Machine-learning estimates, not calculations

{"formula": "hexagonal TaSi2(10-11) on a fcc Ac(111) substrate", "xc": "surrogate r2SCAN+rVV10", "work of separation [J/m²]": 2.65}
{"formula": "tetragonal MnPd(110) on a rhombohedral Pt2Te3(0001) substrate", "xc": "surrogate r2SCAN+rVV10", "work of separation [J/m²]": 1.4}
{"formula": "orthorhombic Cu2GeTe3(121) on an α-Al(100) substrate", "xc": "surrogate r2SCAN+rVV10", "work of separation [J/m²]": 1.12}
{"formula": "zircon-type CaCrO4(100) on a rhombohedral RbDyS2(0001) substrate", "xc": "surrogate r2SCAN+rVV10", "work of separation [J/m²]": 0.35}
{"formula": "tetragonal Nb4N5(001) on a MoSi2-type OsAl2(001) substrate", "xc": "surrogate r2SCAN+rVV10", "remark": "this method failed a lab check: work of separation", "work of separation [J/m²]": 2.36}
{"formula": "monoclinic Bi2In4S9(100) on a tetragonal SrTiN2(001) substrate", "xc": "surrogate r2SCAN+rVV10", "work of separation [J/m²]": 0.57}
{"formula": "Im-3m Nb(110) on R-3m TlSbTe2(11-20)", "xc": "surrogate r2SCAN+rVV10", "remark": "this method failed a lab check: work of separation", "work of separation [J/m²]": 2.12}
{"formula": "cubic SrTl(111) on a cubic PrB6(111) substrate", "xc": "surrogate r2SCAN+rVV10", "work of separation [J/m²]": 1.47}
{"formula": "AlB2-type YSi2(10-10) on a β-W(100) substrate", "xc": "surrogate r2SCAN+rVV10", "work of separation [J/m²]": 4.18}
{"formula": "tetragonal YB4(001) on a cubic NbN(100) substrate", "xc": "surrogate r2SCAN+rVV10", "work of separation [J/m²]": 2.3}
{"formula": "α-Al(110) on an orthorhombic CaCl2(100) substrate", "xc": "surrogate r2SCAN+rVV10", "remark": "this method failed a lab check: work of separation", "work of separation [J/m²]": 0.25}
{"formula": "hexagonal Nd2O3(0001) on an orthorhombic RuSb2(010) substrate", "xc": "surrogate r2SCAN+rVV10", "work of separation [J/m²]": 0.68}
{"formula": "P42/mnm MgF2(100) on F-43m BeSe(110)", "xc": "surrogate r2SCAN+rVV10", "work of separation [J/m²]": 0.87}
{"formula": "Pnma Ni2Si(001) on Cmcm ZrSi2(010)", "xc": "surrogate r2SCAN+rVV10", "work of separation [J/m²]": 4.24}
{"formula": "orthorhombic FeAl3Si2(001) on an orthorhombic Rh2S3(100) substrate", "xc": "surrogate r2SCAN+rVV10", "remark": "this method failed a lab check: work of separation", "work of separation [J/m²]": 2.93}
{"formula": "I4/mmm MoSi2(001) on Pm-3m Sr3SnO(100)", "xc": "surrogate r2SCAN+rVV10", "work of separation [J/m²]": 2.05}